Estimated by a model fitted to DFT

Task: estimate the surrogate r²SCAN+rVV10 result for Ta2Ni (110) [I4/mcm] grown on Ti3Ge (110) [I-4].
Answer: work of separation 4.26 J/m²

Task: estimate the surrogate r²SCAN+rVV10 result for Fm-3m HfN(100) on Cmcm ZrSi2(001).
Answer: work of separation 2.14 J/m²

Task: estimate the surrogate r²SCAN+rVV10 result for FeNi3 (110) [Pm-3m] grown on tantalum trisulfide (10-1) [P21/m].
Answer: work of separation 2.33 J/m²

Q: What does surrogate r²SCAN+rVV10 give for pentamolybdenum trisilicide (110) [I4/mcm] grown on Ta3Al2C (100) [P4132]?
A: The work of separation is 4.42 J/m².

Task: estimate the surrogate r²SCAN+rVV10 result for a lead (111)/bismuth oxide (010) stack (remark: this method failed a lab check: a work of adhesion's change between two substrates).
Answer: work of separation 0.45 J/m²

Q: What does surrogate r²SCAN+rVV10 give for Nb5B6 (010) [Cmmm] grown on hafnium dodecaboride (100) [Fm-3m]?
A: The work of separation is 4.88 J/m².

Task: estimate the surrogate r²SCAN+rVV10 result for niobium-germanium (111) [Pm-3n] grown on iron rhodium (100) [Pm-3m].
Answer: work of separation 3.85 J/m²

Task: estimate the surrogate r²SCAN+rVV10 result for magnesium (10-11) [P63/mmc] grown on silicon nitride (10-10) [P31c] (remark: this method failed a lab check: work of separation).
Answer: work of separation 2.02 J/m²

Task: estimate the surrogate r²SCAN+rVV10 result for cuprous chromite (1-102) [R-3m] grown on Na3AgO2 (110) [Ibam].
Answer: work of separation 1.53 J/m²

Task: estimate the surrogate r²SCAN+rVV10 result for silver thioarsenite (11-20) [R3c] grown on Cu2CdGeTe4 (001) [I-42m].
Answer: work of separation 0.69 J/m²

Task: estimate the surrogate r²SCAN+rVV10 result for a gallium (010)/molybdenum mononitride (10−11) stack (remark: this method has passed no lab check, and failed one on pairs that react).
Answer: work of separation 2.47 J/m²

Q: What does surrogate r²SCAN+rVV10 give for potassium niobate (010) [Amm2] grown on ZrGeTe4 (010) [Cmc21]?
A: The work of separation is 0.37 J/m².

Task: estimate the surrogate r²SCAN+rVV10 result for aluminum (111) [Fm-3m] grown on BaCu2O2 (100) [I41/amd] (remark: this method failed a lab check: work of separation).
Answer: work of separation 1.23 J/m²

Task: estimate the surrogate r²SCAN+rVV10 result for a rhenium (0001)/Sn-terminated zirconium tin carbide (0001) stack (remark: this method has passed no lab check, and failed one on pairs that react).
Answer: work of separation 3.5 J/m²

Task: estimate the surrogate r²SCAN+rVV10 result for LiPd (0001) [P-6m2] grown on AuZn (111) [Pm-3m].
Answer: work of separation 2.59 J/m²

Task: estimate the surrogate r²SCAN+rVV10 result for platinum manganese (110) [P4/mmm] grown on platinum diselenide (0001) [P-3m1].
Answer: work of separation 1.43 J/m²

Task: estimate the surrogate r²SCAN+rVV10 result for LaCuO3 (01-12) [R-3c] grown on sodium azide (01-12) [R-3m] (remark: this method failed a lab check: work of separation).
Answer: work of separation 0.66 J/m²

Q: What does surrogate r²SCAN+rVV10 give for La2BiO2 (103) [I4/mmm] grown on iron trigallide (101) [P42/mnm] (remark: this method failed a lab check: work of separation)?
A: The work of separation is 1.41 J/m².

Task: estimate the surrogate r²SCAN+rVV10 result for an AgMg (110)/Ta-terminated tungsten carbide-structured tantalum nitride (10−12) stack (remark: this method has passed no lab check, and failed one on pairs that react).
Answer: work of separation 2.61 J/m²

Q: What does surrogate r²SCAN+rVV10 give for trinickel silicide (110) [Pm-3m] grown on PdCoO2 (01-12) [R-3m]?
A: The work of separation is 2.8 J/m².

Task: estimate the surrogate r²SCAN+rVV10 result for scandium(III) sulfide (001) [Fddd] grown on CaMg2As2 (0001) [P-3m1].
Answer: work of separation 0.79 J/m²

Task: estimate the surrogate r²SCAN+rVV10 result for titanium disulfide (0001) [P-3m1] grown on magnesium orthogermanate (110) [Fd-3m].
Answer: work of separation 0.33 J/m²

Task: estimate the surrogate r²SCAN+rVV10 result for niobium-tin (100) [Pm-3n] grown on thorium monoselenide (100) [Fm-3m].
Answer: work of separation 2.06 J/m²

Q: What does surrogate r²SCAN+rVV10 give for yttrium fluoride (010) [Pnma] grown on zirconia (100) [P42/nmc]?
A: The work of separation is 1.18 J/m².